Rough figures, taken from calculations and perturbed at random.

According to approximate r2SCAN+rVV10 with HSE06 band edges, the valence band offset ΔE_v (positive if lower in ZnTe) for the KHoS2(10-14)/ZnTe(110) interface (remark: 4f levels left out) equals about -0.94 eV.
The entry for AlN(0001) with a Nb3In overlayer (remark: this method failed its lab check) records the approximate r2SCAN with HSE06 band edges barrier height Φ_Bn as about 2.5 eV.
Method: approximate HSE06; property: binding energy for Fermi level at the conduction band minimum (> 0 is attractive); structure: S on C's site next to Si on C's site in 4H-SiC (P63mc); value: about -0.19 eV.
Turning to PbS(100) deposited on hexagonal BN(0001), the approximate r2SCAN+rVV10 interfacial work of separation amounts to 0.03 J m⁻².
Density functional theory with approximate HSE06 + spin-orbit coupling puts the conduction band offset ΔE_c (positive if lower in GaAs0.5P0.0625Sb0.4375) for GaAs0.5P0.0625Sb0.4375/Hg0.4375Cd0.3125Mg0.25S on GaP0.4375Sb0.5625(110) (remark: this method failed a lab check: barrier for electrons) at about -0.7 eV.
